Estimates from a network trained on simulations for possibly hypothetical materials.

With ML-DFT-r2SCAN, we obtain for Zr₂Ge₃Si (C222₁) a mean linear thermal expansion at 300 K of 11.0 ppm/K.
With ML-r²SCAN+rVV10 with HSE06 band edges, we obtain for monolayer WSSe (S side down) on Zn(0001) (remark: this method failed a lab check) an electron barrier of 0.37 eV.
With ML-DFT-r2SCAN, we obtain for Ba₃Al₂P₄ (Pnma) a formation energy of -1.19 eV/atom.
Calculations on C4H17MnN3O10S (P-1) with ML-r²SCAN+U yield a predicted band gap of 3.49 eV.
With ML-r²SCAN with HSE06 band edges, we obtain for LaZn/N-terminated diamond(100) (remark: this method failed a lab check) an electron barrier of 3.61 eV.
With ML-r²SCAN+rVV10, we obtain for a film of TiSi₂(010) [Cmcm] on cubic HoTl(110) (remark: this method failed a lab check) a work of separation of 2.70 J/m².
With ML-r²SCAN+rVV10 with HSE06 band edges, we obtain for K(110) on a CaZrO₃(001) substrate an electron barrier of 0.84 eV.
Calculations on Tb₈Lu₇O₂₄ (P1̄) with ML-DFT-HSE06 (remark: 4f levels left out) yield a predicted band gap of 1.60 eV.
Calculations on Al5Ga5As5P3N2 (P-1) with ML-DFT-HSE06 yield a predicted band gap of 1.50 eV.
With ML-r²SCAN+rVV10, we obtain for SnIrSeF₅ (I4̄) a predicted band gap of 1.20 eV.
With ML-DFT-HSE06, we obtain for O vacancy in SrSiO3 (C2/c) (remark: further charges may be stable) a transition level above valence band (+1/0) of 2.88 eV.
With ML-r²SCAN+U, we obtain for Ba₄Zn₄VO₃(NbO₄)(Nb₂O₇)₃ (P1) a formation energy of -2.81 eV/atom.
Calculations on Ni3B on ZnSe(001) with ML-DFT-r2SCAN yield an interface energy of 1.54 J/m².
Calculations on La₈IrSn₂ (C2/m) with ML-DFT-r2SCAN yield a plasma frequency of 2.04 eV.
Calculations on ZnCo₂Se₃ (I4̄m2) with ML-DFT-r2SCAN yield an electronic permittivity by r2SCAN of 8.5.
Calculations on aluminum oxynitride glass (AlO₁.₂₄₅N₀.₁₇) with ML-DFT-r2SCAN (remark: a learned potential made the glass) yield a formation energy of -2.84 eV/atom.
Calculations on non-crystalline W₀.₆₃Ir₀.₂₉Pt₀.₀₈ with ML-DFT-r2SCAN (remark: a learned potential made the glass; the modulus is about 15% above a fully relaxed glass's) yield a Young's modulus of 218 GPa.
With ML-HSE06+SOC, we obtain for InP/ZnTe₀.₄₃₇₅Se₀.₅₆₂₅, (110) orientation, at the in-plane lattice constant of Si (remark: this method failed a lab check) a hole barrier from the first layer into the second of 0.00 eV.
With ML-r²SCAN with hybrid band edges, we obtain for a-Si₀.₇Hf₀.₃O₁.₇₁N₀.₁₉ on top of 4H-SiC (remark: a learned potential made the glass; this method failed a lab check) an electron barrier of 2.08 eV.
Calculations on F-43m GaAs(110) on P63mc ZnO(10-10) with ML-r²SCAN+rVV10 with HSE06 band edges yield a valence offset (film less substrate) of 2.09 eV.
With ML-HSE06 with spin-orbit coupling, we obtain for Ir₃InBi₂ (R3̄m) a predicted band gap of 0.00 eV.
Calculations on As migration by the vacancy mechanism in VAs6P2 (I4/m) (path: the easiest) with ML-r²SCAN on a learned potential's paths yield a migration barrier of 0.63 eV.
With ML-DFT-r2SCAN, we obtain for Ba₂MgCo₂ (Immm) a predicted band gap of 0.00 eV.
Calculations on In0.125Ga0.875As/MgS on ZnTe(110) with ML-HSE06+SOC (remark: this method failed a lab check) yield an electron barrier from the first layer into the second of 1.19 eV.